Estimated by a model fitted to DFT

At the estimated HSE06 level, a lithium substitutional on hafnium adjacent to a scandium substitutional on hafnium (LiHf–ScHf) in monoclinic HfO₂ in P2₁/c shows an association energy (energy released on pairing) for (Li_Hf–Sc_Hf)¹⁺ from Li_Hf¹⁺ + Sc_Hf⁰ of 0.77 eV.

According to ML-estimated HSE06, As on Al's site next to interstitial C in θ-Al2O3 in C2/m (remark: shallow levels aren't counted) has a (1−/2−) level relative to the valence band maximum of 5.24 eV.

According to surrogate HSE06, Mg on Ga's site next to Mo on Ga's site in wurtzite GaN in P63mc (remark: shallow levels aren't counted) has a (1+/0) level relative to the valence band maximum of 1.99 eV.

According to ML-predicted HSE06, Ru on C's site next to interstitial H in 4H-SiC in P63mc has an association energy (energy released on pairing) for (Ru_C–Hᵢ)⁰ from Ru_C¹⁺ + Hᵢ¹⁻ of 1.68 eV.

According to surrogate HSE06, a carbon substitutional on oxygen adjacent to a germanium substitutional on zirconium (CO–GeZr) in monoclinic HfZrO₄ in Pc (ordered alloy) (remark: shallow levels aren't counted) has a (2+/2−) level relative to the valence band maximum of 3.3 eV.

According to ML-estimated HSE06, cobalt in an interstitial position adjacent to a nitrogen interstitial (Coᵢ–Nᵢ) in wurtzite AlN has an association energy (energy released on pairing) for (Coᵢ–Nᵢ)²⁻ from Coᵢ¹⁻ + Nᵢ¹⁻ of 2.29 eV.

According to ML-predicted HSE06, a beryllium substitutional on silicon adjacent to an oxygen monovacancy (BeSi–VO) in α-quartz SiO₂ (remark: shallow levels aren't counted) has a (1+/0) level relative to the valence band maximum of 1.7 eV.

According to ML-estimated HSE06, a niobium substitutional on zirconium adjacent to a tungsten substitutional on zirconium (NbZr–WZr) in m-ZrO₂ has an association energy (energy released on pairing) for Fermi level in the middle of the gap of -0.14 eV.

According to estimated HSE06, a hafnium substitutional on gallium adjacent to a molybdenum substitutional on gallium (HfGa–MoGa) in beta-Ga₂O₃ has an association energy (energy released on pairing) for neutral defects of 0.07 eV.

At the estimated HSE06 level, interstitial Mn next to interstitial Ni in diamond cubic Si in Fd-3m shows an association energy (energy released on pairing) for (Mnᵢ–Niᵢ)¹⁺ from Mnᵢ¹⁺ + Niᵢ⁰ of 0.32 eV.